Approximate values from a learned model for known or invented materials (not calculations).

[ML-r2SCAN+rVV10] amorphous Hf68Cu26Zr6 oxide (remark: a learned potential made the glass): dens. = 8.66 g/cm3
[ML-r2SCAN+rVV10] amorphous SiCaPTiOx (Si:Ca:P:Ti = 79:11:6:4) (remark: a learned potential made the glass): dens. = 2.39 g/cm3
[ML-r2SCAN+rVV10] amorphous NbGeOx (Nb:Ge = 77:23) (remark: a learned potential made the glass): dens. = 4.03 g/cm3
[ML-r²SCAN] amorphous Ti–W–Y (42 at.% Ti, 40 at.% W and 18 at.% Y) (remark: a learned potential made the glass): dens. = 9.41 g/cm3
[ML-r2SCAN+rVV10] amorphous La57Ba36Cu7 oxide (remark: a learned potential made the glass): dens. = 5.83 g/cm3
[ML-r²SCAN] amorphous Fe–Sc–B (67 at.% Fe, 7 at.% Sc and 26 at.% B) (remark: a learned potential made the glass): dens. = 6.67 g/cm3
[ML-r2SCAN+rVV10] amorphous Hf0.55Zn0.27Al0.18Ox (remark: a learned potential made the glass): dens. = 7.74 g/cm3
[ML-r2SCAN+rVV10] amorphous TaLaOx (Ta:La = 82:18) (remark: a learned potential made the glass): dens. = 7.44 g/cm3
[ML-r2SCAN+rVV10] amorphous Ge0.65Ta0.35Ox (remark: a learned potential made the glass): dens. = 5.19 g/cm3
[ML-r²SCAN] amorphous Fe–Ti–W–Ta (70 at.% Fe, 11 at.% Ti, 11 at.% W and 8 at.% Ta) (remark: a learned potential made the glass): dens. = 9.89 g/cm3
[ML-r2SCAN+rVV10] amorphous Al55Si30La15 oxynitride with 52% N (remark: a learned potential made the glass): dens. = 3.75 g/cm3
[ML-r2SCAN+rVV10] amorphous Ti0.55Al0.28La0.17Ox (remark: a learned potential made the glass): dens. = 4.28 g/cm3
[ML-r2SCAN+rVV10] amorphous YHfLaSiOx (Y:Hf:La:Si = 79:9:8:4) (remark: a learned potential made the glass): dens. = 5.55 g/cm3
[ML-r2SCAN+rVV10] amorphous SnGaZnOx (Sn:Ga:Zn = 86:10:4) (remark: a learned potential made the glass): dens. = 6.46 g/cm3
[ML-r2SCAN+rVV10] amorphous lanthanum boron oxide (B/(La+B) = 0.14) (remark: a learned potential made the glass): dens. = 5.98 g/cm3
[ML-r2SCAN+rVV10] amorphous Si82Ge18 oxide (remark: a learned potential made the glass): dens. = 2.49 g/cm3
[ML-r2SCAN+rVV10] amorphous Sb36Y26Ag38 (remark: a learned potential made the glass): dens. = 7.14 g/cm3
[ML-r2SCAN+rVV10] amorphous Ge–Te–Se (34 at.% Ge, 5 at.% Te and 61 at.% Se) (remark: a learned potential made the glass): dens. = 4.27 g/cm3
[ML-r²SCAN] amorphous W–Ni–P (41 at.% W, 37 at.% Ni and 22 at.% P) (remark: a learned potential made the glass): dens. = 13.18 g/cm3
[ML-r2SCAN+rVV10] amorphous Ti–Se–S (4 at.% Ti, 49 at.% Se and 47 at.% S) (remark: a learned potential made the glass): dens. = 3.19 g/cm3
[ML-r2SCAN+rVV10] amorphous Mg0.48Hf0.3Lu0.22Ox (remark: a learned potential made the glass): dens. = 7.01 g/cm3
[ML-r2SCAN+rVV10] amorphous Sn43Al23In18Zn16 oxide (remark: a learned potential made the glass): dens. = 5.90 g/cm3
[ML-r2SCAN+rVV10] amorphous HfGaOx (Hf:Ga = 91:9) (remark: a learned potential made the glass): dens. = 9.21 g/cm3
[ML-r2SCAN+rVV10] amorphous P14S53Se33 (remark: a learned potential made the glass): dens. = 2.77 g/cm3